Machine-learning estimates, not calculations

silicon, Mn at an interstitial site adjacent to Cr at an interstitial site (Mn_i–Cr_i) by ML-estimated DFT-HSE06 => association energy (Cr_i^+1 + Mn_i^+1 → (Cr_i–Mn_i)^+2, energy cost of separating the pair) 0.35 eV